Estimates for ideal, clean interfaces

Compound & Theory & Remark & Ideal work of separation [J/m²] \\
\hline
cubic MgPd(110)/rhombohedral SnSb$_{2}$Te$_{4}$(0001) stack & surrogate r²SCAN+rVV10 & this method failed a lab check: work of separation & 0.98 \\